compound & space group & system & theory & remark & result \\
\hline
LiCa$_{2}$IBr$_{2}$ClF & P$\bar{1}$ & - & ML-r2SCAN+rVV10, averaged at 300 K & - & direction-averaged hole mass 2.47 m₀ \\
Fm-3m Ac(110) on Cmcm La3TaO7(001) & - & - & ML-r2SCAN+rVV10 & this method failed a lab check & work of separation per unit area 1.57 J/m^2 \\
Cd$_{4}$Sn$_{3}$Hg$_{2}$Ge$_{3}$P$_{12}$ & I$\bar{4}$ & (121) face & ML-r2SCAN+rVV10 & - & surface energy 0.82 J/m^2 \\
lead cobalt vanadium oxide PbCo$_{2}$V$_{2}$O$_{8}$ & I4$_{1}$cd & - & ML-r2SCAN+U & without LO-TO splitting & highest-frequency Γ mode without LO–TO splitting 921 1/cm \\